Task: estimate the ML-r²SCAN result for a neutral P vacancy defect in Ta3P (I-4, #82) (under phosphorus-rich conditions).
Answer: variation of the total magnetic moment 0.00 Bohr magnetons

Task: estimate the ML-r²SCAN result for a neutral Ba vacancy defect in Ba2GeO4 (barium orthogermanate) (Pnma, #62) (under barium-rich conditions).
Answer: variation of the total magnetic moment 1.87 Bohr magnetons

Q: What does ML-r²SCAN give for a neutral Rh vacancy defect in Rh2B (Pnnm, #58) (under rhodium-rich conditions)?
A: The variation of the total magnetic moment is 0.00 Bohr magnetons.

Task: estimate the ML-r²SCAN result for a neutral C vacancy defect in Fe4MnC2P (I4/mcm, #140) (under carbon-rich conditions).
Answer: variation of the total magnetic moment 0.86 Bohr magnetons

Q: What does ML-r2SCAN+U give for a neutral O vacancy in SrTaMn2O5 (P4/nmm) (O-rich)?
A: The variation of the total magnetic moment is 0.01 Bohr magnetons.

Task: estimate the ML-r²SCAN result for a neutral Mo vacancy in Mo15S19 (P63/m) (Mo-rich).
Answer: variation of the total magnetic moment 0.01 Bohr magnetons

Q: What does ML-r2SCAN+rVV10 give for a neutral Na vacancy defect in Au31NaS16 (R-3m, #166) (under sodium-rich conditions)?
A: The variation of the total magnetic moment is 0.31 Bohr magnetons.

Q: What does ML-r²SCAN give for a neutral O vacancy defect in Ca2As2O7 (calcium pyroarsenate) (C2, #5) (under oxygen-rich conditions)?
A: The variation of the total magnetic moment is 0.00 Bohr magnetons.

Q: What does ML-r²SCAN give for a neutral Sn vacancy defect in Sn2Sc2ZrCl2O (P2, #3) (under tin-rich conditions)?
A: The variation of the total magnetic moment is 0.00 Bohr magnetons.

Q: What does ML-r²SCAN give for a neutral Mn vacancy in ScMn6Ta6 (P6/mmm) (Mn-rich)?
A: The variation of the total magnetic moment is 2.28 Bohr magnetons.

Task: estimate the ML-r²SCAN result for a neutral Ag vacancy defect in AgPd2Lu (P4/mmm, #123) (under silver-rich conditions).
Answer: variation of the total magnetic moment 0.00 Bohr magnetons

Q: What does ML-r²SCAN give for a neutral Ga vacancy defect in Y3Sc2Ga3O12 (YSGG) (Cmc21, #36) (under gallium-rich conditions)?
A: The variation of the total magnetic moment is 0.99 Bohr magnetons.

Q: What does ML-r²SCAN give for a neutral B vacancy in Ba3Sc(BO3)3 (R-3) (B-rich)?
A: The variation of the total magnetic moment is 1.00 Bohr magnetons.

Q: What does ML-r²SCAN give for a neutral Fe vacancy defect in FeWP (Pnma, #62) (under iron-rich conditions)?
A: The variation of the total magnetic moment is 0.44 Bohr magnetons.

Q: What does ML-r²SCAN give for a neutral B vacancy defect in Ni20Zr3B6 (Fm-3m, #225) (under boron-rich conditions)?
A: The variation of the total magnetic moment is 0.00 Bohr magnetons.

Q: What does ML-r²SCAN give for a neutral Mg vacancy defect in α-magnesium sulfate (under magnesium-rich conditions)?
A: The variation of the total magnetic moment is 2.41 Bohr magnetons.

Q: What does ML-r2SCAN+rVV10 give for a neutral O vacancy defect in WO3 (tungsten trioxide) (P21/m, #11) (under oxygen-rich conditions)?
A: The variation of the total magnetic moment is 0.01 Bohr magnetons.

Task: estimate the ML-r²SCAN result for a neutral Ru vacancy defect in RuNb2Ta3 (Imma, #74) (under ruthenium-rich conditions).
Answer: variation of the total magnetic moment 0.00 Bohr magnetons

Task: estimate the ML-r²SCAN result for a neutral Si vacancy defect in Ni3Si (trinickel silicide) (Pnma, #62) (under silicon-rich conditions).
Answer: variation of the total magnetic moment 0.13 Bohr magnetons

Q: What does ML-r2SCAN+rVV10 give for a neutral I vacancy defect in InCs2Se2I (I-4m2, #119) (under iodine-rich conditions)?
A: The variation of the total magnetic moment is 1.00 Bohr magnetons.

Task: estimate the ML-r²SCAN result for a neutral Co vacancy defect in Co2Bi2Ca2OF2 (I4/mmm, #139) (under cobalt-rich conditions).
Answer: variation of the total magnetic moment 1.48 Bohr magnetons

Q: What does ML-r²SCAN give for a neutral Si vacancy defect in ZnAu2SiS4 (Pmn21, #31) (under silicon-rich conditions)?
A: The variation of the total magnetic moment is 0.00 Bohr magnetons.

Q: What does ML-r²SCAN give for a neutral Zn vacancy in ZnCoSi (P4/nmm) (Zn-rich)?
A: The variation of the total magnetic moment is 0.00 Bohr magnetons.

Task: estimate the ML-r2SCAN+rVV10 result for a neutral Mg vacancy defect in BeMg3Se4 (P-43m, #215) (under magnesium-rich conditions).
Answer: variation of the total magnetic moment 1.42 Bohr magnetons

Q: What does ML-r²SCAN give for a neutral F vacancy in SrAgZr2F11 (I41/a) (F-rich)?
A: The variation of the total magnetic moment is 1.06 Bohr magnetons.

Task: estimate the ML-r²SCAN result for a neutral Ba vacancy in Ba6Ra2Mg (C2/m) (Ba-rich).
Answer: variation of the total magnetic moment 0.47 Bohr magnetons

Q: What does ML-r²SCAN give for a neutral N vacancy in Ti2YN (P63/mmc) (N-rich)?
A: The variation of the total magnetic moment is 0.01 Bohr magnetons.

Task: estimate the ML-r2SCAN+rVV10 result for a neutral Br vacancy defect in LaSrTlBr6 (P-31c, #163) (under bromine-rich conditions).
Answer: variation of the total magnetic moment 1.04 Bohr magnetons

Task: estimate the ML-r²SCAN result for a neutral O vacancy defect in MoLa6O12 (R-3, #148) (under oxygen-rich conditions).
Answer: variation of the total magnetic moment 1.87 Bohr magnetons

Q: What does ML-r2SCAN+U give for a neutral Ni vacancy defect in Ni2V2O7 (nickel pyrovanadate) (P21/c, #14) (under nickel-rich conditions)?
A: The variation of the total magnetic moment is -0.40 Bohr magnetons.

Q: What does ML-r²SCAN give for a neutral O vacancy defect in ordered PbZr0.5Hf0.5O3 (P4mm, #99) (under oxygen-rich conditions)?
A: The variation of the total magnetic moment is 0.00 Bohr magnetons.

Task: estimate the ML-r²SCAN result for a neutral S vacancy in Ag2ZnMoS4 (I-4) (S-rich).
Answer: variation of the total magnetic moment 0.05 Bohr magnetons